# Values estimated by a neural network (not calculations)

ML-DFT-r2SCAN predicts that Ag alloyed with Hg (T = 400 K) has a ΔG$_{seg}$ (bulk → GB) of -0.15 eV.
ML-DFT-r2SCAN gives Pt alloyed with Pb (T = 550 K) a ΔG$_{seg}$ (bulk → GB) of -0.59 eV.
ML-DFT-r2SCAN gives Ti alloyed with K (T = 750 K) a ΔG$_{seg}$ (bulk → GB) of -0.49 eV.
ML-DFT-r2SCAN gives Co alloyed with Zr (T = 900 K) a ΔG$_{seg}$ (bulk → GB) of -0.97 eV.
ML-DFT-r2SCAN predicts that Mo in Ir at 450 K has a ΔG$_{seg}$ (bulk → GB) of -0.17 eV.
ML-DFT-r2SCAN gives Ta alloyed with Zr (T = 800 K) a ΔG$_{seg}$ (bulk → GB) of -0.52 eV.
ML-DFT-r2SCAN predicts that Ag alloyed with Se (T = 550 K) has a ΔG$_{seg}$ (bulk → GB) of -0.33 eV.
ML-DFT-r2SCAN gives Ru alloyed with Ca (T = 400 K) a ΔG$_{seg}$ (bulk → GB) of -1.20 eV.